trigonal BeCaBa2O4 in P-3c1
functional: ML-r2SCAN+rVV10
formation energy from the elements: -2.94 eV per atom

hexagonal Cd2Mn18Eu6P19 in P6_222
functional: ML-r2SCAN
formation energy from the elements: -0.81 eV per atom

hexagonal Pd4TiC5 in P-6m2
functional: ML-r2SCAN
formation energy from the elements: 0.09 eV per atom

Sr2AuGe in Pna21
functional: ML-r2SCAN
formation energy from the elements: -0.71 eV per atom

Y3Sc6Ti4InO23 in P-1
functional: ML-r2SCAN
formation energy from the elements: -3.55 eV per atom

rhombohedral CuNi2Fe3Lu6O24 in R3
functional: ML-r2SCAN+U
formation energy from the elements: -2.09 eV per atom

Dy6Zr4Be3Ir7Au in Pmm2
functional: ML-r2SCAN
formation energy from the elements: -0.84 eV per atom

monoclinic AmTl5S4 in C2/m
functional: ML-r2SCAN+rVV10
formation energy from the elements: -0.78 eV per atom

monoclinic In3GaAg in C2/m
functional: ML-r2SCAN
formation energy from the elements: 0.05 eV per atom

tetragonal Ni2V5Mn2Zr2P8 in I-4m2
functional: ML-r2SCAN
formation energy from the elements: -0.95 eV per atom

orthorhombic Pt6Ir2Ga3Be in Pmmn
functional: ML-r2SCAN
formation energy from the elements: -0.51 eV per atom

Zr10Al2CuNi3 in Pm
functional: ML-r2SCAN
formation energy from the elements: -0.29 eV per atom

tetragonal Ta5Cr4Te18 in P4_2nm
functional: ML-r2SCAN+U
formation energy from the elements: -0.38 eV per atom

tetragonal NbAsAu2Se6F6 in P-42m
functional: ML-r2SCAN+rVV10
formation energy from the elements: -1.39 eV per atom

tetragonal Sn2MgCa2 in P4/mbm
functional: ML-r2SCAN
formation energy from the elements: -0.59 eV per atom

hexagonal AlRu3Gd2 in P6_3/mmc
functional: ML-r2SCAN
formation energy from the elements: -0.41 eV per atom